Values estimated by a neural network (not calculations)

ML-r2SCAN+rVV10 run on gold bismuth sulfide AuBi₂S₂ (P2₁/m) finished: stiffness coefficient c13 = 25 GPa
ML-r2SCAN meta-GGA run on CaAl₄Si₂Ir₂Rh₄ (Cmcm) finished: stiffness coefficient c13 = 115 GPa
ML-r2SCAN meta-GGA run on Ca₄Co₁₀Si₂Ge₃Au (Pm) finished: stiffness coefficient c13 = 57 GPa
ML-r2SCAN meta-GGA run on Al2PdCo8 (P4/mmm) finished: stiffness coefficient c13 = 154 GPa